Calculated results with some random noise added

[approximate HSE06] diamond cubic Si, aluminum at a substitutional site next to tellurium at a substitutional site: binding energy of the complex for neutral pair from neutral constituents (energy cost of separating the pair) = 1.93 eV
[approximate HSE06] β-Si3N4 in P6_3/m, hexagonal, substitutional carbon impurity at the silicon site next to a substitutional oxygen impurity at the nitrogen site (remark: the host may rearrange around O_N(0)): binding energy of the complex for C(Si)^{0} + O(N)^{0} → (C(Si)–O(N))^{0} (energy cost of separating the pair) = 2.4 eV
[approximate HSE06] α-Al2O3 in R-3c, Si on Al's site next to a vacancy of Al (remark: Si_Al–v_Al(+3) can rearrange into a lower defect; the host may rearrange around Si_Al–v_Al(+3); Si_Al–v_Al can rearrange into a lower defect; v_Al(+2) can rearrange into a lower defect; the host may rearrange around v_Al(+2); v_Al can rearrange into a lower defect): binding energy of the complex for Si(Al)^{+1} + v(Al)^{+2} → (Si(Al)–v(Al))^{+3} (energy cost of separating the pair) = -0.54 eV
[approximate HSE06] C in Fd-3m, N on C's site next to a vacancy of C: binding energy of the complex for Fermi level in the middle of the gap (energy cost of separating the pair) = 3.63 eV
[approximate HSE06] monoclinic HfO2, substitutional aluminum impurity at the hafnium site next to copper in an interstitial position: binding energy of the complex for neutral pair from neutral constituents (energy cost of separating the pair) = 5.47 eV
[approximate HSE06] CuAu-type In0.5Ga0.5As, substitutional silicon impurity at the gallium site next to a substitutional silicon impurity at the gallium site, modeled as an ordered alloy (remark: Si_Ga–Si_Ga(+2) can rearrange into a lower defect): binding energy of the complex for Si(Ga)^{+1} + Si(Ga)^{+1} → (Si(Ga)–Si(Ga))^{+2} (energy cost of separating the pair) = -0.06 eV
[approximate HSE06] hexagonal GaN, substitutional indium impurity at the gallium site next to a substitutional phosphorus impurity at the nitrogen site: binding energy of the complex for In(Ga)^{0} + P(N)^{+1} → (In(Ga)–P(N))^{+1} (energy cost of separating the pair) = -0.01 eV
[approximate HSE06] monoclinic ZrO2, substitutional germanium impurity at the zirconium site next to a substitutional tantalum impurity at the zirconium site: binding energy of the complex for neutral pair from neutral constituents (energy cost of separating the pair) = 0.98 eV
[approximate HSE06] bixbyite In2O3 in Ia-3, Hf on In's site next to Si on In's site: binding energy of the complex for Hf(In)^{+1} + Si(In)^{+1} → (Hf(In)–Si(In))^{+2} (energy cost of separating the pair) = 0.07 eV
[approximate HSE06] zinc-blende GaAs in F-43m, cubic, substitutional nitrogen impurity at the arsenic site next to a substitutional silicon impurity at the gallium site: binding energy of the complex for Fermi level at the valence band maximum (energy cost of separating the pair) = -0.04 eV
[approximate HSE06] zinc-blende Si0.5Ge0.5, substitutional arsenic impurity at the silicon site next to a silicon vacancy defect, modeled as an ordered alloy (remark: As_Si–v_Si(+1) can rearrange into a lower defect): binding energy of the complex for As(Si)^{+1} + v(Si)^{0} → (As(Si)–v(Si))^{+1} (energy cost of separating the pair) = -0.06 eV
[approximate HSE06] 4H-SiC in P63mc, Ti on Si's site next to interstitial N (remark: Ti_Si–N_i can rearrange into a lower defect; N_i can rearrange into a lower defect): binding energy of the complex for Fermi level at the conduction band minimum (energy cost of separating the pair) = 1.65 eV
[approximate HSE06] β-Ga2O3 in C2/m, monoclinic, substitutional aluminum impurity at the gallium site next to a gallium vacancy defect (remark: Al_Ga–v_Ga can rearrange into a lower defect; v_Ga can rearrange into a lower defect): binding energy of the complex for neutral pair from neutral constituents (energy cost of separating the pair) = 0.03 eV
[approximate HSE06] rutile GeO2, substitutional aluminum impurity at the germanium site next to an oxygen vacancy defect: binding energy of the complex for neutral pair from neutral constituents (energy cost of separating the pair) = 2.49 eV
[approximate HSE06] sphalerite-type CdTe, substitutional chlorine impurity at the tellurium site next to hydrogen in an interstitial position: binding energy of the complex for Fermi level at the conduction band minimum (energy cost of separating the pair) = 1.44 eV